Surrogate-model predictions

We ran ML-estimated HSE06 on the nearest-neighbour configuration of a vacancy left by a missing P atom and substitutional Na on the Ga site in cubic GaP and found that its binding energy for all-neutral constituents is 3.12 eV. When Bi on the Si sublattice and a single Ag atom replacing Si side by side in diamond cubic Si (Fd-3m) is calculated with estimated HSE06, the binding energy with the Fermi level at the valence band's top is 0.22 eV. We ran estimated r2SCAN on the +1 state of the H interstitial in bixbyite In2O3 and found that its diffusion barrier is 0.84 eV. We ran ML-predicted HSE06 on substitutional iron on the aluminum sublattice next to strontium at an aluminum site in α-Al2O3 and found that its complex binding energy for total charge -3 is -0.55 eV. When vanadium migration by the interstitial mechanism in SiGe (F-43m) (ordered zinc-blende, charge +1) is calculated with ML-predicted DFT-r2SCAN, the migration barrier is 1.07 eV. When the Si vacancy beside the N vacancy in beta-Si3N4 (P63/m) is calculated with ML-predicted HSE06 (remark: shallow levels aren't counted), the transition level above valence band (-3/-5) is 5.75 eV. When Ni on Ga's site next to interstitial Ni in alpha-GaN is calculated with ML-HSE06, the binding energy with the Fermi level at mid-gap is 1.05 eV. We ran ML-predicted HSE06 on Na substituting for Al next to substitutional Sn on the Al sublattice in wurtzite AlN and found that its binding energy (positive if they attract) (Na_Al(-2) + Sn_Al(+1) → Na_Al–Sn_Al(-1)) is 1.1 eV. When an Y_W substitution beside a Li atom occupying a W site in bulk 2H-WS2 is calculated with ML-HSE06, the binding energy with the Fermi level at the conduction band's bottom is -1.21 eV. When a B_Hf substitution beside arsenic substituting for hafnium in monoclinic HfO2 is calculated with surrogate HSE06, the energy lowering upon pairing, As_Hf(+1) + B_Hf(0) → As_Hf–B_Hf(+1) is 0.75 eV. When a Ba atom occupying a Mo site paired with Y on the Mo site in molybdenite (MoS2) (P63/mmc) is calculated with ML-predicted HSE06 (remark: shallow levels aren't counted), the E(0/-1) − E_VBM is 0.29 eV. When vacancy-assisted Si on C sites (with V_C) in the +2 charge state in C (Fd-3m) (diamond-cubic) is calculated with ML-estimated HSE06, the kinetic barrier to long-range diffusion is 8.8 eV. When the Cl-on-O substitution and a single Ba atom replacing Zr on neighbouring sites in monoclinic ZrO2 (P21/c) is calculated with ML-predicted HSE06, the energy released by the reaction Ba_Zr(-2) + Cl_O(0) → Ba_Zr–Cl_O(-2) is 0.89 eV. When As on interstitial sites, q = +1 in zinc-blende ZnTe is calculated with surrogate r2SCAN, the migration barrier is 0.49 eV. When calcium migration by the interstitial mechanism in YF3 (Pnma) (orthorhombic, charge +2) is calculated with surrogate r2SCAN, the migration barrier is 1.58 eV. We ran ML-predicted HSE06 on Lu(i) carrying total charge +3 in ZnO (wurtzite) and found that its migration barrier is 1.23 eV. When a native gallium interstitial adjacent to vanadium at an interstitial site in β-gallia is calculated with ML-predicted HSE, the E$_{b}$ for ($\mathrm{Ga_{i}}$–$\mathrm{vanadium_{i}}$) (q = +1) from $\mathrm{Ga_{i}}$ (q = +1) + $\mathrm{vanadium_{i}}$ (q = 0) (positive = bound) is 0.89 eV. We ran estimated HSE06 on the C_i defect immediately neighbouring a single Zr atom replacing Ge in rutile GeO2 (P42/mnm) and found that its binding energy of the neutral pair is 0.5 eV. We ran estimated HSE06 on the nearest-neighbour pair of Nb substituting for Zn and an extra Ni atom between lattice sites in zinc-blende ZnS and found that its binding energy of the pair in charge state 0 is 0.41 eV. When substitutional Cu on the N sublattice diffusing with a N vacancy in TiN (Fm-3m) (rock-salt) is calculated with ML-predicted r2SCAN, the kinetic barrier to long-range diffusion is 3.47 eV. We ran ML-predicted HSE06 on the La_Hf-V_Si complex in hafnon (HfSiO4) and found that its energy gain upon La_Hf(-1) + v_Si(0) → La_Hf–v_Si(-1) is 0.8 eV. We ran estimated HSE06 on one B atom in place of a host Ge atom paired with the C interstitial at nearest-neighbour distance in germanium and found that its binding energy when E_F lies at the valence band's top is 1.3 eV. We ran surrogate HSE06 on interstitial H as a nearest neighbour of a single As atom replacing Ti in tetragonal SrTiO3 (I4/mcm) and found that its complex binding energy for total charge +2 is 0.04 eV. When Ti at a site normally held by Sn in the first coordination shell of C at a site normally held by O in α-SnO (P4/nmm) is calculated with ML-HSE06, the charge-conserving binding energy for C_O(0) + Ti_Sn(0) → C_O–Ti_Sn(0) is 0.07 eV.